Calculated results with some random noise added

Formula & Symmetry & Case & Method & Remark & Result \\
\hline
polar orthorhombic hafnium oxide & #29 & $\mathrm{Sr_{Hf}}$–$\mathrm{Sr_{Hf}}$ pair & approximate HSE06 & - & pairing energy (positive = bound) for neutral pair from neutral constituents 0.61 eV \\
4H-silicon carbide & #186 & $\mathrm{B_{Si}}$–$\mathrm{H_{i}}$ pair & approximate HSE06 & - & pairing energy (positive = bound) for neutral pair from neutral constituents 4.4 eV \\
HfSiO4 & I41/amd & Al migration by the interstitial mechanism, zircon-type, charge +1 & approximate r²SCAN & - & migration barrier for 3D diffusion 2.01 eV \\
cubic yttrium oxide & #206 & $\mathrm{V_{O}}$–$\mathrm{V_{O}}$ pair & approximate HSE06 & - & pairing energy (positive = bound) for E$_{F}$ at midgap -0.23 eV \\
wurtzite AlN & P63mc & C on N's site next to Sc on Al's site & approximate HSE06 & C_N–Sc_Al(+4) may not be converged; C_N(+5) may not be converged & pairing energy (positive = bound) for E$_{F}$ at the VBM 0.69 eV \\
molybdenite (molybdenum disulfide) & #194 & $\mathrm{Cl_{S}}$–$\mathrm{W_{Mo}}$ pair & approximate HSE06 & - & donor level (+1/0) above E$_{v}$ 1.2 eV \\
α-quartz SiO2 & P3221 & C on O's site next to Mg on Si's site & approximate HSE06 & C_O–Mg_Si(-3) may not be converged; C_O–Mg_Si(-4) may not be converged & transition level (-3/-4) above E$_{v}$ 7.79 eV \\
rutile SnO2 & P42/mnm & Nb on Sn's site next to Zn on Sn's site & approximate HSE06 & - & pairing energy (positive = bound) for $\mathrm{Nb_{Sn}}^{+1}$ + $\mathrm{Zn_{Sn}}^{-2}$ ⇌ ($\mathrm{Nb_{Sn}}$-$\mathrm{Zn_{Sn}}$)$^{-1}$ 1.05 eV \\
α-quartz germanium dioxide & - & diffusion of the $\mathrm{F_{O}}$-$\mathrm{V_{O}}$ complex, triply positive & approximate HSE06 & The guest and the vacancy have formal charges of one sign, so they may repel, and be kept together only by the definition; In r2SCAN a form with the empty site further from the guest, or the host further rearranged, lies up to 0.2 eV below the lowest compact form & migration energy barrier along the [0 0 1] direction 2.45 eV \\
α-Al2O3 & R-3c & Zn on Al's site next to Zr on Al's site & approximate HSE06 & - & pairing energy (positive = bound) for $\mathrm{Zn_{Al}}^{0}$ + $\mathrm{Zr_{Al}}^{+1}$ ⇌ ($\mathrm{Zn_{Al}}$-$\mathrm{Zr_{Al}}$)$^{+1}$ 0.43 eV \\
bixbyite indium oxide & - & $\mathrm{Mo_{In}}$–$\mathrm{N_{O}}$ pair & approximate HSE06 & the host may rearrange around Mo_In–N_O(+4) & pairing energy (positive = bound) for $\mathrm{Mo_{In}}^{+3}$ + $\mathrm{N_{O}}^{+1}$ ⇌ ($\mathrm{Mo_{In}}$-$\mathrm{N_{O}}$)$^{+4}$ -0.45 eV \\
HZO (HfZrO$_{4}$) & #7 & $\mathrm{Al_{Zr}}$–$\mathrm{Ti_{Hf}}$ pair, atomically ordered alloy & approximate HSE06 & - & double acceptor level (-1/-2) above E$_{v}$ 3.83 eV \\